Machine-learning estimates, not calculations

ML-predicted r2SCAN+rVV10 predicts that Ir3Si4(100) on top of ZnIn2Se4(001) (remark: this method failed a lab check: work of separation) has a work of interfacial separation of 1.45 J/m^2.